# Properties predicted by machine learning for materials that may not exist (not first-principles results)

At the ML-r2SCAN+rVV10 level, La2O2FCl (P4mm) shows a gap to the next-higher conduction band of 0.3 eV.

According to ML-r²SCAN, Ce(SnO3)2 (I-42d) has a gap to the next-higher conduction band of 0.0 eV.

At the ML-r2SCAN+rVV10 level, Fr2PdF6 (Fm-3m) shows a gap to the next-higher conduction band of 0.1 eV.

According to ML-r²SCAN, ScHf3F15 (R-3c) has a gap to the next-higher conduction band of 0.0 eV.

At the ML-r²SCAN level, FrBePO4 (Pna21) shows a gap to the next-higher conduction band of 1.3 eV.

At the ML-r²SCAN level, RbNb(VO4)2 (C2/m) shows a gap to the next-higher conduction band of 0.4 eV.

At the ML-r2SCAN+rVV10 level, C24H30Cl2N2O6 (P-1) shows a gap to the next-higher conduction band of 0.2 eV.

According to ML-r²SCAN, Nb4Si3P3N3O19 (P1) has a gap to the next-higher conduction band of 0.1 eV.

According to ML-r²SCAN, Mg3VO4 (I-42m) has a gap to the next-higher conduction band of 2.8 eV.

According to ML-r²SCAN, CsLi4CaTeClO10 (Cm) has a gap to the next-higher conduction band of 1.8 eV.

According to ML-r2SCAN+rVV10, Cs2SiTe4 (R-3) has a gap to the next-higher conduction band of 0.1 eV.

According to ML-r2SCAN+rVV10, Cs3PaGe2Te6 (C2/m) has a gap to the next-higher conduction band of 0.1 eV.

At the ML-r2SCAN+rVV10 level, CsLiHgTe2 (I-4m2) shows a gap to the next-higher conduction band of 1.7 eV.

According to ML-r2SCAN+rVV10, ordered RaHf0.5Zr0.5Se3 (Fm-3m) has a gap to the next-higher conduction band of 0.0 eV.

According to ML-r2SCAN+rVV10, Ca3MgMn3CdBr16 (P-1) has a gap to the next-higher conduction band of 0.4 eV.

At the ML-r²SCAN level, RbCeY4Be2VO13 (P1) shows a gap to the next-higher conduction band of 0.1 eV.

At the ML-r²SCAN level, Y2Pu2ZnO8 (P1) shows a gap to the next-higher conduction band of 0.2 eV.

According to ML-r²SCAN, gallium fluoride (Pm-3m) has a gap to the next-higher conduction band of 4.4 eV.

At the ML-r²SCAN level, Mg2InVN4 (P3) shows a gap to the next-higher conduction band of 0.1 eV.

According to ML-r2SCAN+rVV10, C6H8Pb2O4 (P-1) has a gap to the next-higher conduction band of 0.2 eV.

According to ML-r²SCAN, CaTaO3 (P-1) has a gap to the next-higher conduction band of 0.2 eV.

According to ML-r²SCAN, ordered K2ZnSn0.5Ge0.5 (Cm) has a gap to the next-higher conduction band of 0.4 eV.

According to ML-r²SCAN, Ra3Fe2TeO9 (P63mc) has a gap to the next-higher conduction band of 0.0 eV.

At the ML-r2SCAN+rVV10 level, Cs4Bi2O5 (C2/m) shows a gap to the next-higher conduction band of 0.3 eV.